Rough figures, taken from calculations and perturbed at random.

We report the approximate r²SCAN metastable (0/1-) acceptor level above the valence band for Be on B's site next to Si on B's site in h-BN (P63/mmc) as 3.76 eV.
Property: change in band lineup (InAs minus GaSb); system: InAs on (001) GaSb with P substitution for Sb at the interface (incorporated dose: 1.33x10^14 at/cm2); approximate HSE06 value: about 0.0 eV.
Note on the Ag-H pair (Ag_Si–H_i) in silicon (Si): (1+/0) donor level below the conduction band with approximate HSE06 is about 0.35 eV.
[approximate r²SCAN] The formation energy of a vacancy for Ti migration by the vacancy mechanism in Ag (Fm-3m, fcc, on Ag's site, paired with a vacancy of Ag) is about 0.94 eV.
When Sb hopping between interstitial positions in ordered zinc-blende In0.5Ga0.5As (P-4m2, q = +1) (remark: The search reached its limit of time before it had tried every likely hop, so a lower path is likelier than usual) is treated with approximate r²SCAN, the upper bound on the migration barrier in the (0 0 1) plane is 1.6 eV.
At the approximate HSE06 level, the metastable (4+/3+) transition level above the valence band for N on the O site (NO) in hexagonal lanthana (remark: N_O(+4) may not be converged; N_O(+3) may not be converged) is about 1.62 eV.
Next is the Al-Mg pair (AlB–MgB) in h-boron nitride (P6_3/mmc) (remark: Al_B–Mg_B(0) has rearranged away from the named sites; Al_B–Mg_B(-1) is lower with its parts further apart), where approximate PBE0 puts the (0/1-) acceptor level above the valence band at about 2.37 eV.
Within the approximate r²SCAN approximation, the free energy of grain boundary segregation for tin in cobalt at 400 K takes the value about -0.9 eV.
What does approximate r2SCAN+rVV10 with HSE06 band edges give for the Ev(In2Se3-oct) - Ev(PbFI) of the PbFI/In2Se3-oct vdW heterojunction (remark: this method failed a lab check: barrier for holes)? about 0.21 eV.
The approximate HSE06 value of the E_bind (positive means attraction) for EF = Ev + Eg/2 for As on Si's site next to a vacancy of O in alpha-quartz SiO2 (P3221) (remark: the host may rearrange around As_Si–v_O(+1)) is about 2.89 eV.
The approximate r2SCAN+rVV10 with HSE06 band edges value of the Ev(In2Se3-oct) - Ev(YOBr) for the YOBr/In2Se3-oct vdW heterojunction (remark: this method failed a lab check: barrier for holes) is about 1.5 eV.
Approximate HSE06 | the C-C pair (CS–CS) in 2H-molybdenum disulphide (P6_3/mmc) | E_bind (positive means attraction) for EF = Ev + Eg/2 | about 1.3 eV
Our approximate HSE06 estimate of the E_bind (positive means attraction) for neutral pair from neutral constituents for the vacancy-H pair (Va_O–H_i) in monoclinic hafnia (P2_1/c) (remark: the atom fills the vacancy) is 2.59 eV.
For a system consisting of the C-Ti pair (CO–TiHf) in hafnia (HfO2) (Pca2_1) (remark: the host may rearrange around C_O–Ti_Hf(+4)), the approximate HSE06 (4+/2+) transition level below the conduction band is about 3.3 eV.
The approximate HSE06 value of the partitioning energy (bulk Si0.5Ge0.5 minus bulk Si) for interstitial sodium at the interface of Si0.5Ge0.5 grown on (110)-oriented silicon (incorporated dose: 1.19x10^14 at/cm2) (remark: the alloy is an ordered stand-in) is -0.25 eV.
Q: What is the approximate r²SCAN E_bind (positive means attraction) for (Mg_B-Mg_B)′ from Mg_B′ + Mg_B^{×} for Mg on B's site next to Mg on B's site in BN (F-43m)? A: about 0.0 eV.
